# Learned estimates of DFT results

[ML-r2SCAN+rVV10] Ga4CoH31C20N7 (space group #12): estimated energy gap = 1.46 eV